Machine-learning estimates, not calculations

monoclinic hafnia, K–N defect pair (Kᵢ–Nᵢ)
functional: ML-HSE06
remark: shallow levels aren't counted
(+3/+2) triple donor level below the conduction band: 3.9 eV